Estimates for ideal, clean interfaces

{"compound": "film of rock-salt TbAs(100) on orthorhombic SiSe₂(010)", "method": "ML-r2SCAN+rVV10", "remark": "this method failed a lab check: work of separation", "work of separation [J/m²]": 0.44}
{"compound": "film of AlB2-type YSi₂(112̄0) on hexagonal LaCu₂(101̄1)", "method": "ML-r2SCAN+rVV10", "work of separation [J/m²]": 2.1}
{"compound": "film of cubic CdF₂(111) on rhombohedral InF₃(0001)", "method": "ML-r2SCAN+rVV10", "work of separation [J/m²]": 0.51}
{"compound": "film of L12 VIr₃(111) on fcc Pb(111)", "method": "ML-r2SCAN+rVV10", "work of separation [J/m²]": 2.56}
{"compound": "film of trigonal ZrTe₂(0001) on cubic CdF₂(110)", "method": "ML-r2SCAN+rVV10", "remark": "this method failed a lab check: work of separation", "work of separation [J/m²]": 0.33}
{"compound": "film of monoclinic TaAs₂(201̄) on hcp Os(101̄1)", "method": "ML-r2SCAN+rVV10", "work of separation [J/m²]": 3.74}
{"compound": "film of tetragonal Th₂N₂Te(101) on trigonal Sm₂O₂S(0001)", "method": "ML-r2SCAN+rVV10", "work of separation [J/m²]": 1.08}
{"compound": "film of fcc Cu(110) on tetragonal Sr₃Ti₂O₇(001)", "method": "ML-r2SCAN+rVV10", "remark": "this method failed a lab check: work of separation", "work of separation [J/m²]": 1}
{"compound": "film of hexagonal AuSn(0001) on monoclinic MoO₂(010)", "method": "ML-r2SCAN+rVV10", "work of separation [J/m²]": 0.77}
{"compound": "film of cubic Si(100) on orthorhombic La₂TiO₅(100)", "method": "ML-r2SCAN+rVV10", "work of separation [J/m²]": 2.19}
{"compound": "film of rhombohedral MgCN₂(011̄2) on rhombohedral TlErS₂(0001)", "method": "ML-r2SCAN+rVV10", "work of separation [J/m²]": 0.2}
{"compound": "film of tetragonal WB(001) on orthorhombic Ni₂Ge(001)", "method": "ML-r2SCAN+rVV10", "work of separation [J/m²]": 4.21}